Neither calculated nor measured, every value below is a machine-learned model's estimate of what the named method would find. Some random noise has been added.

In ML-r2SCAN+rVV10, the film-substrate work of separation (including relaxation, with the impurity remaining on the surface where it is more stable) associated with the AgMg(110)/orthorhombic perovskite-type LaScO3(100) boundary decorated with 8.7 atoms/nm² of Si (remark: this method failed a lab check: a work of adhesion's change between two substrates) is about 1.1 J/m2.
Applied to the Hf interstitial trapped by a vacancy with one Al on neighbouring lattice sites in Si, ML-HSE06 gives the trapping energy (energy released when the neutral cluster binds one more neutral interstitial) as about 2.8 eV.
For a vacant Sn site with one P atom in place of a host O atom as its nearest neighbour in SnO, the neutral binding energy (referenced to the two isolated neutral defects, positive if pairing is favoured) at the ML-HSE06 level of theory is 1.1 eV.
The ML-r2SCAN functional places the segregation energy (negative when the best interface site is more stable than a site inside the semiconductor) for substitutional P sitting between the YIn film and the Ge(110) surface (remark: an idealized interface) at -1.53 eV.
In the case of monoclinic HfO2 with interstitial Sc sitting right next to Ag at an interstitial site, the defect-pair binding energy (all species neutral, positive for attraction) from ML-HSE06 is 0.11 eV.
The ML-r2SCAN+rVV10 impurity-modified work of separation for rock salt-type NbN(110) coated with Cr(110), with a sheet density of 7.3e14 H atoms per cm² at the boundary (remark: this method has passed no lab check, and failed one on pairs that react) is 2.6 J/m².
The ML-r2SCAN+rVV10 result for the interfacial work of separation (both surfaces relaxed, impurity retained by the one that binds it more strongly) of an overlayer of Cd(0001) on tetragonal zirconia-type ZrO2(101) with 1.2e15 F atoms per square centimetre at the buried interface (remark: this method failed a lab check: a work of adhesion's change between two substrates) is about 1.2 J/m2.
The entry for rock salt-type ZrN(001) coated with Sn(100), with F at 9.5 atoms per nm² at the boundary (remark: this method has passed no lab check, and failed one on pairs that react) records the ML-r2SCAN+rVV10 work of adhesion (energy per area to part the interface into relaxed surfaces, leaving the impurity where the energy is lower) as about 0.4 J/m².
We report the ML-r2SCAN+rVV10 relaxed work of separation (cost per unit area of detaching the film, with the impurity on the more favourable face) for an interface holding 3.4 atoms of Zr per square nanometre between Au(111) and Sr-ended cubic perovskite-type SrVO3(001) (remark: this method has passed no lab check, and failed one on pairs that react) as about 1.76 J/m².
The entry for the Ag(111)/YF3(001) (β-YF3 structure) boundary decorated with O at a coverage of 1 ML (remark: this method failed a lab check: a work of adhesion's change between two substrates) records the ML-r2SCAN+rVV10 work of adhesion (energy per area to part the interface into relaxed surfaces, leaving the impurity where the energy is lower) as about 0.6 J/m².
Density functional theory with ML-HSE06 puts the interstitial trapping energy for Na at an interstitial site held at a dopant-vacancy complex of composition SbV in Si (remark: all defects neutral) at 1.8 eV.
The binding energy (separated minus paired, all defects neutral) for O occupying one Ge site adjacent to the Na interstitial in SiGe, ordered as zinc blende (the real alloy is random), according to ML-HSE06, is 1.40 eV.
The ML-HSE06 defect binding energy (pair and separate parts all uncharged, positive means bound) for Re at a site normally held by Al next to an interstitial N atom in α-Al2O3 is 3.26 eV.
For RuAl(110) on Y-ended aluminium diboride-type YB2(11-21) with H impurities at 1.3e15 cm⁻² trapped beneath the film (remark: this method has passed no lab check, and failed one on pairs that react), ML-r2SCAN+rVV10 gives the interfacial work of separation (both surfaces relaxed, impurity retained by the one that binds it more strongly) as 2.2 J/m².
At the ML-HSE06 level, the pair binding strength (energy by which the neutral pair lies below its separate neutral constituents) for the Mn_La substitutional defect with one C atom in an interstitial position as its nearest neighbour in La2O3 (P-3m1) is about 2.99 eV.
